# Learned estimates of DFT results for known or invented materials

Crystal & Space group & Method & Hole density of states mass [m_e] \\
\hline
Sn$_{3}$As$_{2}$S$_{6}$ & P$\bar{3}$ & ML-r²SCAN+rVV10 & 0.6 \\